ML-r2SCAN gives amorphous Te47Ge33In20 (remark: a learned potential made the glass) a low-frequency dielectric constant of 28.8.